Estimated by a model fitted to DFT

ML-r²SCAN+rVV10 predicts that the Tl(0001)/Ta-terminated TaN(0001) (tungsten carbide structure) interface (remark: this method has passed no lab check, and failed one on pairs that react) has a work of separation of 2.47 J/m².